Q: What does ML-r²SCAN give for LaHgO2F (P21/m)?
A: The mh is 2.87 m0.

Task: estimate the ML-r2SCAN+rVV10 result for LaAcO2Te (Cmcm).
Answer: mh 0.72 m0

Task: estimate the ML-r²SCAN result for CuRhS2 (P21/m).
Answer: mh 1.49 m0

Q: What does ML-r2SCAN+rVV10 give for Y4N2O2Se (P-3m1)?
A: The mh is 0.93 m0.

Q: What does ML-r2SCAN+U give for Ge2MoO6 (P321)?
A: The mh is 6.6 m0.

Q: What does ML-r2SCAN+rVV10 give for Hg2AsCl2 (C2/m)?
A: The mh is 0.92 m0.

Q: What does ML-r²SCAN give for AlCa2SiAs (P2_1/m)?
A: The mh is 0.296 m0.

Q: What does ML-r²SCAN give for Sr2Cs3F7 (I4/mmm)?
A: The mh is 8.2 m0.

Q: What does ML-r²SCAN give for NbYO4 (P2/c)?
A: The mh is 2.21 m0.

Task: estimate the ML-r2SCAN+rVV10 result for LaCsSiS4 (P2_1/m).
Answer: mh 1.26 m0

Q: What does ML-r²SCAN give for HfSc2MgSe6 (R3)?
A: The mh is 0.61 m0.

Task: estimate the ML-r²SCAN result for Sr2BiV2O11P (P2_1/c).
Answer: mh 5.8 m0

Task: estimate the ML-r²SCAN result for Ba24UMo7O48 (P-1).
Answer: mh 14.0 m0

Q: What does ML-r2SCAN+rVV10 give for YPbNaBr6 (P-31c)?
A: The mh is 1.34 m0.

Q: What does ML-r2SCAN+rVV10 give for Ba2MgO4 (R-3m)?
A: The mh is 2.55 m0.

Task: estimate the ML-r2SCAN+rVV10 result for C22H36N6NiO2S4 (P-1).
Answer: mh 17.1 m0